Output of a DFT surrogate.

With ML-r2SCAN with HSE06 band edges, we obtain for La vacancy in Ca2LaAgTe4 (P2/m) (in the growth that favours it most) (remark: further charges may be stable) a defect formation energy with E_F halfway between the VBM and CBM of 1.15 eV.
With ML-r2SCAN with HSE06 band edges, we obtain for S on Cu's site in Cu2MgSiSeS3 (Pmn21) (in the growth that favours it most) (remark: further charges may be stable) a defect formation energy with E_F halfway between the VBM and CBM of 2.14 eV.
With ML-r2SCAN with HSE06 band edges, we obtain for Mg_Er in ErMoO4Cl (C2/m, no. 12) (in the growth that favours it most) (remark: further charges may be stable) a defect formation energy with E_F halfway between the VBM and CBM of 1.40 eV.
Calculations on H_i in FeSi2P4 (Cm, no. 8) with an ML model of the study of a defect (r2SCAN+rVV10, against HSE06's band edges) (remark: further charges may be stable) yield a defect formation energy E_f (E_F at midgap, most favorable chemical potentials) of 1.29 eV.
With ML-r2SCAN with HSE06 band edges, we obtain for Ti_i in Fe4Ti2O9 (P-1, no. 2) (in the growth that favours it most) (remark: further charges may be stable) a defect formation energy with E_F halfway between the VBM and CBM of 2.85 eV.
Calculations on Si_Ga in GaTeCl (Pnnm, no. 58) (in the growth that favours it most) with ML-r2SCAN+rVV10 with HSE06 band edges (remark: further charges may be stable) yield a defect formation energy with E_F halfway between the VBM and CBM of 1.03 eV.
With an ML model of the study of a defect (r2SCAN+rVV10, against HSE06's band edges), we obtain for Li_i in Bi3SbTe6 (P2_1/m, no. 11) (remark: further charges may be stable) a defect formation energy E_f (E_F at midgap, most favorable chemical potentials) of 0.16 eV.
Calculations on Ir at the Dy position in DyRbO2 (R-3m, No. 166) (at the chemical potential limit most favorable to the defect) with ML-r2SCAN with HSE06 band edges (remark: further charges may be stable) yield a defect formation energy with E_F halfway between the VBM and CBM of 2.16 eV.